Compound  Space group  Case  Theory  Result
ThNa4S5  I4/m  -  ML-HSE06  predicted E_gap 1.00 eV
Cr2TaPd  Cmmm  -  ML-r2SCAN  formation energy 0.00 eV/atom
Cr12V9C6Se8  P-6m2  -  ML-r2SCAN  G 89 GPa
Cu2Nb2B  P-1  (011) facet  ML-LDA  γ_surf 2.77 J/m²